Estimates for ideal, clean interfaces

surrogate r²SCAN+rVV10 gives Pm-3n W(100) on Fm-3m Ca(100) a work of separation per unit area of 2.53 J m-2.
surrogate r²SCAN+rVV10 gives Fd-3m LuRh2(110) on P4/mmm MnIr(112) a work of separation per unit area of 4.58 J m-2.
surrogate r²SCAN+rVV10 gives iron monosilicide (110) deposited on potassium selenide (110) a work of separation per unit area of 0.87 J m-2.
surrogate r²SCAN+rVV10 predicts that Pm-3m TbHg(100) on Pmmn Cu3Ge(001) has a work of separation per unit area of 2.71 J m-2.
surrogate r²SCAN+rVV10 predicts that LaRh2 (110) deposited on cubic zinc sulfide (110) (remark: this method failed a lab check: work of separation) has a work of separation per unit area of 1.75 J m-2.
surrogate r²SCAN+rVV10 gives Cmcm ZrTe5(010) on P63/mmc Pt2Si3(0001) a work of separation per unit area of 0.89 J m-2.
surrogate r²SCAN+rVV10 gives V6Si5 (110) deposited on hexagonal carbon (0001) a work of separation per unit area of 0.33 J m-2.
surrogate r²SCAN+rVV10 predicts that vanadium (111) deposited on titanium dioxide (101) [P42/mnm] (remark: this method failed a lab check: work of separation) has a work of separation per unit area of 3.63 J m-2.
surrogate r²SCAN+rVV10 gives palladium (110) deposited on platinum monogermanide (001) a work of separation per unit area of 3.8 J m-2.
surrogate r²SCAN+rVV10 predicts that vanadium nitride (100) deposited on molybdenum monocarbide (11-20) has a work of separation per unit area of 3.39 J m-2.
surrogate r²SCAN+rVV10 predicts that a calcium (001) coating on Sr-terminated strontium hafnate (010) (remark: this method failed a lab check: a work of adhesion's change between two substrates) has an interface separation energy of 0.62 J m-2.
surrogate r²SCAN+rVV10 predicts that F-43m SiC(100) on P63/mmc SrAgP(10-14) has a work of separation per unit area of 2.91 J m-2.
surrogate r²SCAN+rVV10 gives LaNi2 (110) deposited on RbLuSe2 (10-14) (remark: this method failed a lab check: work of separation) a work of separation per unit area of 0.82 J m-2.
surrogate r²SCAN+rVV10 predicts that zirconium digermanide (001) deposited on Bi3Se4 (0001) has a work of separation per unit area of 0.94 J m-2.
surrogate r²SCAN+rVV10 predicts that I-42m Cu2ZnSiTe4(110) on P4/nmm LaOBr(001) has a work of separation per unit area of 0.21 J m-2.
surrogate r²SCAN+rVV10 predicts that Pm-3m KZnF3(110) on P4/nmm BaZrN2(001) has a work of separation per unit area of 0.69 J m-2.
surrogate r²SCAN+rVV10 gives TmIn3 (110) deposited on ditungsten carbide (111) a work of separation per unit area of 3.29 J m-2.
surrogate r²SCAN+rVV10 predicts that I41md NbP(001) on Pm-3m YbHg(100) has a work of separation per unit area of 2.9 J m-2.
surrogate r²SCAN+rVV10 gives rhodium silicide (110) deposited on Nb3B4 (001) a work of separation per unit area of 4.07 J m-2.
surrogate r²SCAN+rVV10 predicts that I41md NbAs(001) on Fm-3m Ir2P(111) has a work of separation per unit area of 4.78 J m-2.
surrogate r²SCAN+rVV10 gives NbIr (100) deposited on Ba2ZnN2 (101) (remark: this method failed a lab check: work of separation) a work of separation per unit area of 1.86 J m-2.
surrogate r²SCAN+rVV10 gives P63/mmc Cd(10-10) on Pnma TiSi(110) a work of separation per unit area of 1.69 J m-2.
surrogate r²SCAN+rVV10 predicts that technetium (0001) deposited on molybdenum disilicide (001) has a work of separation per unit area of 4.4 J m-2.
surrogate r²SCAN+rVV10 predicts that AlInP2 (112) [zincblende (110)] deposited on magnesium silicide (110) has a work of separation per unit area of 1.11 J m-2.
surrogate r²SCAN+rVV10 predicts that a platinum (001) coating on Ti-terminated titanium diboride (0001) (remark: this method has passed no lab check, and failed one on pairs that react) has an interface separation energy of 7.16 J m-2.
surrogate r²SCAN+rVV10 gives nickel monoboride (010) deposited on ErMg (111) a work of separation per unit area of 3.03 J m-2.
surrogate r²SCAN+rVV10 predicts that LaMg2 (111) deposited on Ga4GeO8 (20-1) (remark: this method failed a lab check: work of separation) has a work of separation per unit area of 1.33 J m-2.
surrogate r²SCAN+rVV10 gives P-3m1 HfTe2(0001) on Pnma GdAlO3(110) (remark: this method failed a lab check: work of separation) a work of separation per unit area of 0.3 J m-2.
surrogate r²SCAN+rVV10 predicts that P63/mmc Be(10-11) on Pnma Ca2Ge(001) (remark: this method failed a lab check: work of separation) has a work of separation per unit area of 1.59 J m-2.
surrogate r²SCAN+rVV10 predicts that nickel nitride (11-21) deposited on titanium disilicide (010) [Cmcm] has a work of separation per unit area of 4.17 J m-2.
surrogate r²SCAN+rVV10 gives tetrairon nitride (111) deposited on rhodium (111) a work of separation per unit area of 5.77 J m-2.
surrogate r²SCAN+rVV10 gives I4/mcm Ta2B(101) on F-43m SiC(110) (remark: this method failed a lab check: work of separation) a work of separation per unit area of 3.82 J m-2.